These calculated values have been blurred a little, so none is exact.

The approximate r2SCAN (VASP, on a learned potential's structure, cutoff ev: 450, mesh ang: 32, semicore: True) data give the ΔE_seg per defect for W Σ9(114) GB + P_i (site 1) + C_i (site 3) as about -1.99 eV.
We report the approximate r2SCAN+rVV10 work of interfacial separation for hexagonal BN (0001) on Pb3O4 (110) as 0.35 J/m2.
With the approximate DFT-r2SCAN functional, the grain boundary segregation energy for the lowest-energy site for Tl in W at 900 K works out to -2.18 eV.
The short answer is that the approximate DFT-HSE06 binding energy of the complex (Al_Si (q = -1) + F_O (q = -1) -> (Al_Si-F_O) (q = -2), energy released on pairing) for Al on Si's site next to F on O's site in alpha-quartz SiO2 (P3221) is -0.72 eV.
Next is C on O's site next to W on Hf's site in monoclinic HfO2 (P21/c) (remark: C_O–W_Hf can rearrange into a lower defect), where approximate DFT-HSE06 puts the binding energy of the complex (C_O (q = -2) + W_Hf (q = 0) -> (C_O-W_Hf) (q = -2), energy released on pairing) at 0.22 eV.
Using approximate DFT-HSE06, we find that the metastable E_CBM - E(-/2-) for Ga on In's site next to a vacancy of In in bixbyite In2O3 (Ia-3) is -0.06 eV.
System: the C-Mg pair (C_O–Mg_Ga) in β-gallia (remark: C_O–Mg_Ga(+5) has rearranged away from the named sites; C_O–Mg_Ga(+5) may not be converged; the host may rearrange around C_O–Mg_Ga(+3); the host may rearrange around C_O–Mg_Ga(+5)); functional: approximate DFT-HSE06; E_CBM - E(5+/3+): 1.9 eV.
System: Ga migration by the vacancy mechanism in Cu (Fm-3m, fcc, on Cu's site, paired with a vacancy of Cu); functional: approximate DFT-r2SCAN; diffusion activation energy: about 1.6 eV.
System: the Mg-Sn pair (Mg_Zn–Sn_In) in InGaZnO4 (indium gallium zinc oxide) (P2/m, monoclinic, modeled as an ordered alloy); functional: approximate DFT-HSE06; binding energy of the complex (neutral pair from neutral constituents, energy released on pairing): -0.09 eV.
In the approximate HSE06 + spin-orbit coupling description of AlSb0.1875As0.8125/Ga0.4375In0.5625P, pseudomorphic on GaP0.5625Sb0.4375(001), the valence band discontinuity ΔEv (positive if higher in the first layer) is about 0.07 eV.
Evaluating the binding energy of the complex (Be_Si (q = -2) + Mg_Si (q = -2) -> (Be_Si-Mg_Si) (q = -4), energy released on pairing) for the Be-Mg pair (Be_Si–Mg_Si) in 4H-carborundum (remark: Be_Si–Mg_Si(-4) may not be converged) with approximate DFT-HSE06 gives -1.73 eV.
Next is the Nb-vacancy pair (Nb_Sn–Va_O) in rutile stannic oxide (P42/mnm, tetragonal), where approximate DFT-r2SCAN puts the lowest total energy found for defects 4.26 Å apart minus that of the nearest pair in the +3 charge state at -0.1 eV.
If approximate DFT-HSE06 is used for La on Hf's site next to S on O's site in monoclinic HfO2 (P21/c) (remark: a level of La_Hf–S_O may be missing), the resulting binding energy of the complex (neutral pair from neutral constituents, energy released on pairing) is about 1.22 eV.
[approximate PBE0] The E(+/0) - E_VBM for the As-vacancy pair (As_Ge–Va_Ge) in rutile germanium oxide (remark: As_Ge–v_Ge(+1) can rearrange into a lower defect; the host may rearrange around As_Ge–v_Ge(+1); the host may rearrange around As_Ge–v_Ge(0); As_Ge–v_Ge can rearrange into a lower defect) is 1.64 eV.
The entry for P substituting for Si in the film (site 23, 7 Ti and 2 Si neighbors) of the amorphous Ti0.50Si0.50/Si contact (wide sample 7) records the approximate HSE06 + spin-orbit coupling dopant segregation energy referenced to the bulk as -0.91 eV.
Estimated migration barrier height along [0 0 1] for Va_O-mediated Cl_O diffusion in α-quartz germanium oxide (P3121, trigonal, q=+3) (remark: The guest and the vacancy have formal charges of one sign, so they may repel, and be kept together only by the definition) (approximate DFT-HSE06): about 2.78 eV.
Approximate PBE0 predicts the binding energy of the complex (Sr_Hf (q = 0) + Ti_Hf (q = 0) -> (Sr_Hf-Ti_Hf) (q = 0), energy released on pairing) for the Sr-Ti pair (Sr_Hf–Ti_Hf) in m-hafnium dioxide (remark: the host may rearrange around Sr_Hf–Ti_Hf(0); the host may rearrange around Sr_Hf(0)) to be 1.08 eV.
Going by approximate r2SCAN+rVV10 with HSE06 band edges, the valence band discontinuity ΔEv (positive if higher in the bottom layer) for PdSe2 on WSe2 (remark: this method failed a lab check: barrier for holes) should be about 0.78 eV.
